ML estimates for possibly hypothetical materials:

crystal & symmetry & theory & unscreened free-carrier plasma energy ħω_p [eV] \\
\hline
V22TcMo3Rh6 & P2_1/m & ML-r²SCAN & 3.47 \\
Ca3Pd2Au2Ge4 & Immm & ML-r²SCAN & 4.03 \\
Ba2Zr5BiTe9 & Amm2 & ML-r²SCAN+rVV10 & 1.95 \\
Zr6Te2P3Pt & P4/mbm & ML-r²SCAN & 2.77 \\
Ba2RhZnGa6 & Cmmm & ML-r²SCAN & 3.13 \\
YGa3P & Immm & ML-r²SCAN & 5.31 \\
SrAgZnSi2 & I-4m2 & ML-r²SCAN & 4.72 \\
ZrFe2S & P4mm & ML-r²SCAN+rVV10 & 3.02 \\
HfCo3C & Pm-3m & ML-r²SCAN & 3.05 \\
Zr4CuIrAu2 & Fm-3m & ML-r²SCAN & 3.97 \\
TaTiNbFeRh12 & Cm & ML-r²SCAN & 4.11 \\
Mg6AgAl2 & P-62m & ML-r²SCAN & 5.87 \\